{"compound": "Na₁₄Mn₇GeSe₁₅S", "space_group": "P1̄", "method": "ML-DFT-r2SCAN", "electronic contribution to the dielectric constant from r2SCAN": 4.82}
{"compound": "Li₂InAlS₄", "space_group": "I4̄2m", "method": "ML-DFT-r2SCAN", "electronic part of the relative permittivity (εel)": 4.40}
{"compound": "CsW2O2(PO4)(P2O7)", "space_group": "P213", "method": "ML-r2SCAN+U and HSE06", "electronic part of the relative permittivity (εel)": 3.12}
{"compound": "scheelite-type SmVO₄", "method": "ML-DFT-HSE06", "electronic part of the relative permittivity (εel)": 4.31}
{"compound": "MgWNF₅", "space_group": "P4", "method": "ML-r2SCANh", "electronic part of the relative permittivity (εel)": 2.37}
{"compound": "LiHSeO₄", "space_group": "P2₁/c", "method": "ML-r2SCAN and r2SCAN+rVV10", "electronic part of the relative permittivity (εel)": 2.49}
{"compound": "La2Al4O9", "space_group": "Pbam", "method": "ML-DFT-r2SCAN", "electronic contribution to the dielectric constant from r2SCAN": 3.55}
{"compound": "FeAu2CrS4", "space_group": "P-3m1", "method": "ML-DFT-r2SCAN", "electronic contribution to the dielectric constant from r2SCAN": 12.8}
{"compound": "MgGeAsP", "space_group": "I4₁md", "method": "ML-DFT-r2SCAN", "electronic contribution to the dielectric constant from r2SCAN": 9.1}
{"compound": "LaTiSbS6", "space_group": "Pnma", "method": "ML-DFT-r2SCAN", "electronic contribution to the dielectric constant from r2SCAN": 10.9}
{"compound": "K6PbSe4", "space_group": "P63mc", "method": "ML-DFT-r2SCAN", "electronic contribution to the dielectric constant from r2SCAN": 3.84}
{"compound": "BeCN₃H₆Br₃", "space_group": "P1", "method": "ML-r2SCAN and r2SCAN+rVV10", "electronic part of the relative permittivity (εel)": 2.83}
{"compound": "Ca₄As₂Se", "space_group": "R3̄m", "method": "ML-DFT-PBEsol", "electronic part of the relative permittivity (εel)": 6.81}
{"compound": "Sr₈Ca₄Sb₆O₃", "space_group": "I4/mmm", "method": "ML-DFT-HSE06", "electronic part of the relative permittivity (εel)": 7.15}
{"compound": "Mg₃BeCoS₅", "space_group": "I4̄2m", "method": "ML-r2SCANh", "electronic part of the relative permittivity (εel)": 4.35}
{"compound": "La₂MgMnO₆", "space_group": "Ibca", "method": "ML-DFT-r2SCAN", "electronic part of the relative permittivity (εel)": 5.29}